All results below come from a machine-learned surrogate that estimates what the named method would give; none is a calculation or measurement. Some random noise has been added.

For a system consisting of the Br_Si–Ga_Si complex in Si, the surrogate hybrid DFT (HSE06) pair binding energy (neutral pair from neutral constituents, energy cost of separating the pair) is 1.9 eV.
For the complex formed by an O vacancy and substitutional Ag on the Ce site in fluorite ceria, we find the surrogate hybrid DFT (HSE06) binding energy (positive if they attract) (between neutral defects) to be 3.6 eV.
With surrogate hybrid DFT (HSE06), the binding energy (positive if they attract) (between neutral defects) for Te_O-Ag_i in disilicon dinitride oxide (Cmc21, No. 36) is about -0.1 eV.
As for the Al–S complex (Al_Hf–Sᵢ) in HZO (Pc, compositionally ordered alloy), the binding energy (positive if they attract) (between neutral defects) with surrogate hybrid DFT (HSE06) comes out at 2.4 eV.
When a nearest-neighbor Bi_P–Zr_Ga pair in 3C-gallium monophosphide is treated with surrogate hybrid DFT (HSE06), the binding energy Eb for neutral pair from neutral constituents (isolated defects minus complex) is about 0.2 eV.
In the case of the CoAl(110)-on-ε-TaN-structured TaN(11$\bar{2}$0) interface carrying 2.6 atoms of S per square nanometre (remark: this method has passed no lab check, and failed one on pairs that react), the relaxed interfacial work of separation from surrogate r2SCAN+rVV10 is about 0.9 J/m².
Next is Sb on Si's site next to interstitial vanadium in zinc-blende SiGe (F-43m, an ordered alloy), where surrogate hybrid DFT (HSE06) puts the complex binding energy for neutral pair from neutral constituents (positive means attraction) at about 0.6 eV.
Going by surrogate hybrid DFT (HSE06), the binding energy (positive if they attract) (between neutral defects) for a V(C)-Bi(C) pair in cubic diamond (C) should be 10.6 eV.
Within surrogate hybrid DFT (HSE06), the E_b (positive if bound) for neutral pair from neutral constituents for Si_Mo-Se_S in molybdenite (MoS2) (P6_3/mmc, No. 194) comes to 0.1 eV.
Turning to Hf at an interstitial site at the interface of Ge(001) with an overlayer of V$_{5}$Si$_{3}$ (remark: an idealized interface), the surrogate DFT (r2SCAN) interface segregation energy amounts to -2.6 eV.
Going by surrogate hybrid DFT (HSE06), the association energy (neutral defects, positive = bound) for the N_i-Pd_i associate in Si should be 1.7 eV.
The short answer is that the surrogate hybrid DFT (HSE06) binding energy (neutral pair from neutral constituents, positive means attraction) for F on Te's site next to Si on Zn's site in ZnTe (F-43m) is about 1.50 eV.
For a system consisting of β-silicon nitride-structured Si$_{3}$N$_{4}$(0001) covered first with Cl impurities at 8.0e14 cm⁻² and then with Ni(111) (remark: this method failed its lab check), the surrogate r2SCAN+rVV10 interfacial work of separation (both surfaces relaxed, impurity retained by the one that binds it more strongly) is 0.50 J/m².
The surrogate hybrid DFT (HSE06) value of the pair binding energy (neutral defects, positive if bound) for the As–vacancy complex (As<sub>W</sub>–V<sub>W</sub>) in 2H-tungsten diselenide is 0.4 eV.
